Estimates from a network trained on simulations for known or invented materials

According to ML-DFT (r2SCAN), Zn<sub>3</sub>V/ZrO<sub>2</sub> (remark: a learned potential made the glass) has an unrelaxed interfacial separation energy per unit area of 1.1 J m-2.

At the ML-HSE06+SOC level, the Al<sub>x</sub>Ga<sub>1−x</sub>As (x = 0.75)/In<sub>x</sub>Al<sub>1−x</sub>As (x = 0.3125) heterojunction, coherently strained to (001)-oriented AlAs<sub>0.4375</sub>Sb<sub>0.5625</sub> (remark: this method failed a lab check) shows a CBO (second layer − the first layer) of 0.1 eV.

At the ML-HSE06+SOC level, In0.4375Ga0.5625As0.6875Sb0.3125/AlSb on AlAs0.375Sb0.625(001) (remark: this method failed a lab check) shows a CBO (second layer − the first layer) of 0.9 eV.

According to ML-r²SCAN+rVV10 with HSE06 band edges, BaHCl(001) [P4/nmm] on a XeF<sub>2</sub>(101) [I4/mmm] substrate has a VBO (film − the substrate) of 2.5 eV.

At the ML-DFT (r2SCAN) level, Ge<sub>2</sub>Na<sub>6</sub>O<sub>7</sub> (#113) shows a high-frequency dielectric constant ε<sub>∞</sub> of 2.6.

According to ML-DFT-PBEsol, Au<sub>8</sub>CaZn<sub>4</sub> (#139) has an electrical resistivity at 300 K of 13 uOhm cm.

At the ML-DFT (r2SCAN) level, CaZn2(PO4)2 (P-3) shows an average LTC at 300 K excluding isotope scattering, from r2SCAN Boltzmann transport calculations of 2.2 W/(m K).

At the ML-r²SCAN+rVV10 with HSE06 band edges level, CuPd(110) on Y2Si2O7(111) (thortveitite structure) shows a barrier height Φ<sub>Bn</sub> of 2.9 eV.

According to ML-DFT (r2SCAN), a neutral vacancy on the Ta sublattice in CrHfTa (#74) (in the tantalum-rich limit) has an energy of formation of 3.0 eV.

At the ML-GW (G0W0 from r²SCAN) level, CaLa<sub>2</sub>MoO<sub>6</sub> (#160) shows a predicted energy band gap of 1.6 eV.

At the ML-hybrid DFT (HSE06) level, antisite Ge on the Cu sublattice in Cu<sub>2</sub>GeMnS<sub>4</sub> (#121) (remark: further charges may be stable) shows an E(+1/0) - E<sub>VBM</sub> of 1.5 eV.

According to ML-r²SCAN+rVV10 with HSE06 band edges, Al(001) on BeO(10−10) (wurtzite structure) has a barrier height Φ<sub>Bn</sub> of 4.6 eV.

At the ML-DFT-PBEsol level, Ti4Ta5Nb4 (C2/m) shows an electrical resistivity at 300 K of 82 uOhm cm.

At the ML-HSE06+SOC level, the Hg<sub>0.1875</sub>Cd<sub>0.8125</sub>S<sub>0.75</sub>Te<sub>0.25</sub>/In<sub>x</sub>Al<sub>1−x</sub>As (x = 0.5625) heterojunction, coherently strained to (110)-oriented GaSb (remark: this method failed a lab check) shows a CBO (second layer − the first layer) of 0.2 eV.

At the ML-DFT-PBEsol level, MgPd (#221) shows a predicted energy band gap of 0.0 eV.

At the ML-r²SCAN+rVV10 level, KInTe<sub>2</sub>(110) [I4/mcm] with a Fe(100) [Im-3m] overlayer (remark: this method failed a lab check) shows an interfacial work of separation of 0.7 J m-2.

At the ML-DFT (r2SCAN) level, Ag4Au8Sb (Pmm2) shows a predicted energy band gap of 0.0 eV.

According to ML-r²SCAN with hybrid band edges, 4H-SiC with a Zr<sub>0.9</sub>Mg<sub>0.1</sub>O<sub>1.9</sub> overlayer (remark: a learned potential made the glass; this method failed a lab check) has a CBO (insulator − the semiconductor) of 0.4 eV.

According to ML-r²SCAN and r²SCAN+rVV10, Cs<sub>2</sub>Se<sub>3</sub> (#36) has a static relative permittivity of 7.

According to ML-r²SCAN+rVV10, CdMg<sub>2</sub>Se<sub>3</sub> (#186) has a m<sub>h</sub> of 1.3 m₀.

According to an ML model of a dielectric-dependent hybrid+SOC, the β-Ga<sub>2</sub>O<sub>3</sub>/β-(Al<sub>x</sub>Ga<sub>1−x</sub>)<sub>2</sub>O<sub>3</sub> (x = 0.625) heterojunction, coherently strained to (001)-oriented β-Ga<sub>2</sub>O<sub>3</sub> (remark: this method failed a lab check) has a VBO (first layer − the second layer) of 0.2 eV.

According to ML-r²SCAN+rVV10 with HSE06 band edges, single-layer MoSSe (Se side down) in contact with Ru(10-10) (remark: this method failed a lab check) has a barrier height Φ<sub>Bn</sub> of 1.0 eV.

According to ML-r²SCAN+rVV10, monolayer SnS2 on NiTe2 has an unrelaxed separation energy per unit area of 0.3 J m-2.

At the ML-DFT (r2SCAN) level, Na<sub>2</sub>O<sub>12</sub>P<sub>4</sub>Sr (#9) shows an electron effective mass of 0.5 m₀.